amorphous Ge0.52S0.25Sb0.12Ga0.11 was studied in ML-r2SCAN+D3 (remark: a learned potential made the glass), where its formation energy equals -0.2 eV/atom.
Within ML-DFT (r2SCAN), amorphous Al0.62Si0.21Y0.17O1.6 (remark: a learned potential made the glass) is found to have a formation energy of -3.2 eV/atom.
amorphous Se0.51Ge0.26S0.23 was studied in ML-r2SCAN+D3 (remark: a learned potential made the glass), where its formation energy equals -0.2 eV/atom.
amorphous Te0.43Se0.27Sb0.22Ge0.08 was studied in ML-r2SCAN+D3 (remark: a learned potential made the glass), where its formation energy equals 0.0 eV/atom.
Within ML-DFT (r2SCAN), amorphous La0.37Si0.32Ta0.22Ti0.09O1.93 (remark: a learned potential made the glass) is found to have a formation energy of -3.3 eV/atom.
amorphous S0.71Te0.2Ge0.09 was studied in ML-r2SCAN+D3 (remark: a learned potential made the glass), where its formation energy equals 0.0 eV/atom.
Within ML-DFT (r2SCAN), amorphous Y0.42Te0.31Mg0.27O1.52 (remark: a learned potential made the glass) is found to have a formation energy of -2.7 eV/atom.
amorphous As0.47Te0.41Si0.12 was studied in ML-r2SCAN+D3 (remark: a learned potential made the glass), where its formation energy equals 0.1 eV/atom.
amorphous Ge23Sb28Si12S37 was studied in ML-r2SCAN+D3 (remark: a learned potential made the glass), where its formation energy equals -0.2 eV/atom.
amorphous Si0.5La0.27Y0.23O1.75 was studied in ML-DFT (r2SCAN) (remark: a learned potential made the glass), where its formation energy equals -3.4 eV/atom.
Within ML-r2SCAN+D3, amorphous Sb0.57S0.43 (remark: a learned potential made the glass) is found to have a formation energy of -0.1 eV/atom.
amorphous silicon lanthanum oxynitride (Si0.92La0.08O1.524N0.29) was studied in ML-DFT (r2SCAN) (remark: a learned potential made the glass), where its formation energy equals -2.6 eV/atom.